Estimated by a model fitted to DFT

{"compound": "monoclinic HfO2", "space_group": "P21/c", "system": "Sr on Hf's site next to interstitial K", "method": "estimated HSE06", "binding energy in the neutral charge state [eV]": 4.76}